Source of all values: a machine-learned model estimating the named method's output, not calculations or measurements. Some random noise has been added.

This section concerns Ag(111) deposited over 10.4 atoms of Cr per square nanometre on PtCoO2(01-12) (remark: not checked against measurements), whose relaxed separation energy per unit area in ML-predicted r2SCAN is about 2.1 J m-2.
[ML-predicted HSE06] The pairing energy (neutral pair from neutral constituents, positive if bound) for iron at an interstitial site neighboring iron at an interstitial site in zinc-blende SiGe (F-43m, long-range-ordered alloy) is 0.9 eV.
The entry for Pd at a substitutional site adjacent to Au in an interstitial position (Pd_Ge–Au_i) in germanium records the ML-predicted HSE06 binding energy (positive if they attract) (between neutral defects) as about 1.2 eV.
The binding energy (positive if they attract) (between neutral defects) for silicon replacing gallium neighboring an interstitial tungsten atom in 3C-gallium monophosphide, according to ML-predicted HSE06, is about 0.22 eV.
As for a calcium-on-indium substitution next to an indium vacancy (CaIn–VIn) in CuAu-I ordered In₀.₅Ga₀.₅As (an ordered alloy), the pairing energy (isolated defects minus complex) for neutral pair from neutral constituents with ML-predicted HSE06 comes out at about 0.9 eV.
At the ML-predicted HSE06 level, the binding energy (positive if they attract) (between neutral defects) for the complex formed by the vanadium interstitial and the Zr interstitial in diamond-cubic germanium is 1.7 eV.
The ML-predicted HSE06 functional places the interstitial trapping energy for the Na interstitial added to a vacancy decorated with one Zn on adjacent substitutional sites in Ge (germanium) (remark: all defects neutral) at 2.3 eV.
For a system consisting of Sb(0001) in contact with LaPO4(010) across an interface containing S impurities at 1.2e15 cm⁻² (remark: this method failed a lab check: a work of adhesion's change between two substrates), the ML-predicted r2SCAN+rVV10 relaxed separation work (lower of the values for leaving the impurity on the film or on the substrate) is 0.4 J m-2.
In the ML-predicted r2SCAN description of the Mg(0001)/YOF(0001) interface after the addition of 6.9 O atoms per square nanometre (remark: not checked against measurements), the relaxed separation work is 0.8 J m-2.
When an interstitial Cu atom adjacent to substitutional F in C (Fd3̄m, No. 227) is treated with ML-predicted HSE06, the pairing energy for neutral pair from neutral constituents (positive if bound) is 6.9 eV.
We report the ML-predicted HSE06 E_b (neutral defects, energy cost of separating the pair) for an aluminum-site vacancy neighboring a rhenium atom occupying an aluminum lattice site in alpha-alumina (R-3c) as 3.98 eV.
This section concerns Au at an interstitial site at the interface of Si(111) with an overlayer of Yb (fcc) (remark: an idealized interface), whose dopant segregation energy in ML-predicted r2SCAN is -3.85 eV.
In the ML-predicted r2SCAN description of a single In atom replacing Si at an interface site in the Ga/SiGe(100) stack (remark: an idealized interface), the interfacial dopant segregation energy is -0.6 eV.
